ML estimates for known or invented materials (not calculations):

Within ML-DFT (r2SCAN), the Ga impurity in Au at T = 600 K is found to have a ΔG_seg (bulk → GB) of -0.29 eV. the Zn impurity in Al at T = 600 K was studied in ML-DFT (r2SCAN), where its ΔG_seg (bulk → GB) equals -0.16 eV. Within ML-DFT (r2SCAN), the Sn impurity in Al at T = 550 K is found to have a ΔG_seg (bulk → GB) of -0.67 eV. the As impurity in Pt at T = 900 K was studied in ML-DFT (r2SCAN), where its ΔG_seg (bulk → GB) equals -0.65 eV. H in Ag at 900 K was studied in ML-DFT (r2SCAN), where its ΔG_seg (bulk → GB) equals 0.01 eV. the In impurity in Ag at T = 900 K was studied in ML-DFT (r2SCAN), where its ΔG_seg (bulk → GB) equals -0.11 eV. Within ML-DFT (r2SCAN), the Fe impurity in Al at T = 700 K is found to have a ΔG_seg (bulk → GB) of -0.35 eV. the Al impurity in Pd at T = 900 K was studied in ML-DFT (r2SCAN), where its ΔG_seg (bulk → GB) equals -0.15 eV. the Zr impurity in Al at T = 550 K was studied in ML-DFT (r2SCAN), where its ΔG_seg (bulk → GB) equals -0.44 eV. Within ML-DFT (r2SCAN), the Mn impurity in Pd at T = 850 K is found to have a ΔG_seg (bulk → GB) of -0.01 eV. the F impurity in Pt at T = 500 K was studied in ML-DFT (r2SCAN), where its ΔG_seg (bulk → GB) equals -0.66 eV. Within ML-DFT (r2SCAN), Mo in Ir at 850 K is found to have a ΔG_seg (bulk → GB) of -0.15 eV. Ta in Al at 550 K was studied in ML-DFT (r2SCAN), where its ΔG_seg (bulk → GB) equals -0.32 eV. Within ML-DFT (r2SCAN), the Cl impurity in Al at T = 700 K is found to have a ΔG_seg (bulk → GB) of -1.40 eV. Within ML-DFT (r2SCAN), Mn in Ni at 600 K is found to have a ΔG_seg (bulk → GB) of -0.21 eV. the Br impurity in Cu at T = 700 K was studied in ML-DFT (r2SCAN), where its ΔG_seg (bulk → GB) equals -1.12 eV.